These calculated values have been blurred a little, so none is exact

| Compound | Symmetry | System | Theory | Binding energy Eb (n-type limit, EF = Ec, energy released on pairing) [eV] |
|---|---|---|---|---|
| monoclinic HfO2 | P21/c | Zr on Hf's site next to interstitial H | approximate HSE06 | 0.1 |